Rough figures, taken from calculations and perturbed at random

According to approximate HSE06, a complex of N at an O site and a H_i interstitial in zincite (ZnO) has a ε(+1/0) measured down from the conduction band edge of 2.09 eV. According to approximate HSE06, a single Al atom replacing Hf next to Ti substituting for Hf in polar orthorhombic HfO2 [Pca21] has an energy of the -2/-3 transition below the conduction band bottom of 0.72 eV. At the approximate HSE06 level, Be on Ga's site next to N on O's site in beta-Ga2O3 (remark: Be_Ga–N_O(+6) has rearranged away from the named sites; the host may rearrange around Be_Ga–N_O(+6); Be_Ga–N_O(+6) may not be converged; Be_Ga–N_O(+4) has rearranged away from the named sites; Be_Ga–N_O(+4) may not be converged; the host may rearrange around Be_Ga–N_O(+4)) shows a distance of the +6/+4 level below the conduction band of 3.73 eV. According to approximate HSE06, a complex of C replacing a B atom and C substituting for N in cubic BN (remark: at or just beyond a band edge in HSE06) has a charge transition level (0/-2) below the conduction band minimum of -0.07 eV. According to approximate HSE06, substitutional O on the N sublattice beside Ge in place of one Si atom in β-Si3N4 has a ε(+1/-1) measured down from the conduction band edge of 3.43 eV. At the approximate HSE06 level, a complex of carbon replacing a gallium atom and magnesium substituting for gallium in wurtzite GaN shows a +1/0 transition level relative to the CBM (downward) of 2.18 eV. At the approximate HSE06 level, N on O's site next to N on O's site in quartz-type GeO2 shows a 0/-2 level below the conduction band minimum of 1.29 eV.